# Estimates from a network trained on simulations for real and hypothetical materials (not first-principles results)

With an ML model of a learned potential, we obtain for a-Te-Se-As-Ga (19 at.% Se, 6 at.% As and 4 at.% Ga, balance Te) a mass density of 5.45 g/cc.

With an ML model of a learned potential, we obtain for amorphous S83Mg9La8 oxide a mass density of 3.07 g/cc.

With an ML model of a learned potential, we obtain for amorphous Ge44Sr33Ta23 oxynitride with 27% N a mass density of 5.18 g/cc.

With an ML model of a learned potential, we obtain for a-Mg₃₀.₃Si₁₄.₉O₄₃.₈N₁₀.₉ a mass density of 2.84 g/cc.

Calculations on a-As-S-Sb (35 at.% S and 14 at.% Sb, balance As) with an ML model of a learned potential yield a mass density of 3.98 g/cc.

With an ML model of a learned potential, we obtain for amorphous Al62Sb38 oxide a mass density of 3.83 g/cc.

With an ML model of a learned potential, we obtain for amorphous silicon scandium yttrium oxide (Si₀.₅₉Sc₀.₂₇Y₀.₁₄O₁.₇₉₅) a mass density of 3.03 g/cc.

With an ML model of a learned potential, we obtain for amorphous magnesium silicon strontium oxide (Mg₀.₇Si₀.₂₆Sr₀.₀₄O₁.₂₆) a mass density of 2.94 g/cc.

Calculations on a-Si₂₁.₂Al₁₃.₂Y₂.₂O₅₈.₉N₄.₄ with an ML model of a learned potential yield a mass density of 2.65 g/cc.

Calculations on a-S-Ge-Ga-Te (37 at.% Ge, 19 at.% Ga and 5 at.% Te, balance S) with an ML model of a learned potential yield a mass density of 3.98 g/cc.

With an ML model of a learned potential, we obtain for a-Ta-Sr-O (cation ratio Ta:Sr = 92:8) a mass density of 6.09 g/cc.

Calculations on a-Si₂₀.₉Al₁₃.₈Sc₂.₆O₅₅.₂N₇.₅ with an ML model of a learned potential yield a mass density of 2.63 g/cc.